{"formula": "Si (001) with an ErSb overlayer", "xc": "ML-r2SCAN meta-GGA", "interface energy [J/m²]": 1.1}
{"formula": "NiAuSn4", "sg": "P4/mmm", "case": "neutral Vac_Au, Au-rich", "xc": "ML-r2SCAN meta-GGA", "formation energy [eV]": 0.7}